Rough figures, taken from calculations and perturbed at random

Formula; Symmetry; Case; Method; Remark; Result
zircon-type HfSiO4; -; first-neighbour pair formed by a single B atom replacing Si and P substituting for Si; approximate HSE06; -; binding energy (positive if they attract) (B_Si(+1) + P_Si(+1) → B_Si–P_Si(+2)) 0.16 eV
Hf0.5Zr0.5O2 in hafnia's polar orthorhombic form, with Hf and Zr in alternate (001) planes; -; Y on the Hf sublattice and a single Y atom replacing Hf on neighbouring sites; approximate HSE06; the host may rearrange around Y_Hf–Y_Hf(+1); +1/0 thermodynamic level (from VBM) 0.87 eV
bulk hexagonal BN; -; oxygen substituting for nitrogen paired with interstitial hydrogen; approximate HSE06; O_N–H_i(+2) is lower with its parts further apart; defect-pair binding energy for O_N(+1) + H_i(+1) → O_N–H_i(+2) -3.64 eV
β-Si3N4; -; complex of phosphorus on the silicon site and an extra, interstitial hydrogen atom; approximate HSE06; "some electrons of P_Si–H_i(-4) may be the host's own; P_Si–H_i(-4) may not be converged"; transition level above valence band (-2/-4) 4.77 eV
polar orthorhombic HfO2; -; one Sc atom in place of a host Hf atom immediately neighbouring substitutional N on the O site; approximate HSE06; -; transition level above valence band (0/-2) 2.9 eV
rutile SnO2; -; Nb on the Sn sublattice and a single Sn vacancy side by side; approximate HSE06; "the host may rearrange around Nb_Sn–v_Sn(0); Nb_Sn–v_Sn can rearrange into a lower defect"; 0/-2 level relative to the VBM 1.41 eV
wurtzite AlN; -; single S atom replacing N with a single B atom replacing Al as its nearest neighbour; approximate HSE06; -; binding energy, neutral complex from neutral partners 1.47 eV
2H-WS2; -; C_S-Nb_W complex; approximate HSE06; -; energy gain upon C_S(-1) + Nb_W(-1) → C_S–Nb_W(-2) -0.85 eV
SnO; P4/nmm; interstitial tantalum diffusion, tetragonal, charge +3; approximate HSE06; r2SCAN's barrier changed by +0.70 eV from the smaller supercell to the larger, so it may not be converged in the cell's size; activation energy for migration (within the (0 0 1) plane) 1.95 eV
wurtzite GaN; -; In on Ga's site next to In on Ga's site; approximate HSE06; -; binding energy (positive if they attract) (between neutral defects) -0.18 eV
β-Ga2O3; C2/m; complex of indium on the gallium site and an extra, interstitial lithium atom; approximate HSE06; -; binding energy (positive if they attract) (Fermi level at the conduction band's bottom) 0.25 eV
α-Al2O3; -; one Zn atom in place of a host Al atom and one Hf atom in place of a host Al atom side by side; approximate HSE06; -; binding energy (attraction positive) for Hf_Al(0) + Zn_Al(-1) → Hf_Al–Zn_Al(-1) 0.24 eV
monoclinic ZrO2; -; single Y atom replacing Zr paired with Mg on the Zr sublattice at nearest-neighbour distance; approximate HSE06; -; binding energy with pair and constituents neutral 1.31 eV
zinc-blende ZnTe; -; P on Te's site next to interstitial H; approximate HSE06; -; neutral-state association energy 2.58 eV
zinc-blende GaP; -; Ga vacancy paired with a vacancy on the P site; approximate HSE06; "v_Ga can rearrange into a lower defect; v_P can rearrange into a lower defect"; complex binding energy with E_F at mid-gap 2.5 eV
rhombohedral perovskite LaAlO3; -; Ca substituting for La with one Ca atom in place of a host La atom as its nearest neighbour; approximate HSE06; -; 0/-1 level, VBM-referenced 0.31 eV
zircon, ZrSiO4; -; Au interstitial in charge state +1; approximate r2SCAN; -; kinetic barrier to long-range diffusion (along [0 0 1]) 0.19 eV
InGaZnO4; P2/m; first-neighbour pair formed by the O monovacancy and H at an interstitial site, an ordered alloy; approximate HSE06; -; neutral-state association energy 0.65 eV
2H-MoS2; P63/mmc; Cl on S's site next to F on S's site; approximate HSE06; -; position of the +1/0 level above the VBM 0.79 eV
orthorhombic Si2N2O; -; B on Si's site next to a vacancy of N; approximate HSE06; "B_Si–v_N(+2) can rearrange into a lower defect; B_Si–v_N can rearrange into a lower defect"; ε(+2/0) − E_V 1.45 eV
α-quartz SiO2; -; complex of Al on the Si site and Hf replacing a Si atom; approximate HSE06; -; transition level for 0/-1 relative to the VBM 1.74 eV
4H-SiC; P63mc; Ge_Si-P_C complex; approximate HSE06; -; binding energy (attraction positive) for Ge_Si(0) + P_C(+1) → Ge_Si–P_C(+1) -0.29 eV
wurtzite ZnO; -; substitutional F on the O site and the Zn monovacancy side by side; approximate HSE06; -; +1/0 level, VBM-referenced 0.13 eV
rock-salt TiC; -; Ag_Ti with a neighbouring V_Ti; approximate r2SCAN; "The search reached its limit of time before it had tried every likely hop, so a lower path is likelier than usual; The C atoms round a vacancy of Ti can bond to each other in many ways, of which a search meets only some"; migration barrier (in all three dimensions) 5.9 eV
GeO2; P3121; interstitial Ni atom with charge +1, α-quartz, unpaired electrons: 1; approximate r2SCAN; -; kinetic barrier to long-range diffusion (along [0 0 1]) 0.15 eV
bixbyite Sc2O3; -; diffusing Sn interstitials with charge +4; approximate HSE06; -; migration enthalpy (in all three dimensions) 2.53 eV
La2O3; P-3m1; +4 state of Ti interstitial, hexagonal; approximate r2SCAN; The lowest form's or the saddle's largest moves, in the smaller cell and then in HSE06, add up to over 0.8 Å, so HSE06's value is less sure; migration barrier (within the (0 0 1) plane) 1.8 eV
bixbyite In2O3; -; Al_In substitution next to substitutional nitrogen on the oxygen sublattice; approximate HSE06; the host may rearrange around Al_In–N_O(+3); +3/+2 level, VBM-referenced 1.29 eV
GaAs; F-43m; P_i, q = -1, zinc-blende; approximate HSE06; -; migration energy (in all three dimensions) 0.67 eV
diamond; -; first-neighbour pair formed by Ge substituting for C and H at an interstitial site; approximate HSE06; -; binding energy (Fermi level at the conduction band's bottom) -0.38 eV